formula	symmetry	case	method	specific surface energy [J/m^2]
SrNiAs	P6$_{3}$/mmc	(11$\bar{2}$8)-oriented surface	ML-r2SCAN	0.94